Formula; Space group; System; Method; Remark; Result
SrZn4Ag6P2Se13; P21/m; substitutional Li on the Zn site (LiZn); ML-r2SCAN+rVV10 with HSE06 band edges; further charges may be stable; transition level ε(0/1-) measured from the VBM 0.1 eV
melt-quenched amorphous Si19.3Al13.9Ti2.5O64.3; -; -; an ML model of a learned potential; -; density 2.4 g/cm^3
crystalline ZrC on top of ZrO2; -; -; ML-DFT-r2SCAN; a learned potential made the glass; unrelaxed work of separation 2.1 J/m^2
BaCuZn2; R3m; -; ML-DFT-r2SCAN; -; E_form -0.2 eV/atom